Predictions of a model fitted to DFT for known or invented materials (not simulated directly):

## BaCa6SiBi8Au8 (P-3m1), (10-12) surface
ML-r²SCAN+rVV10 results
surface energy: 0.70 J/m²

## Rb2PtSe2O6 (C2/m)
ML-DFT (r2SCAN) results
electron effective mass: 1.30 electron masses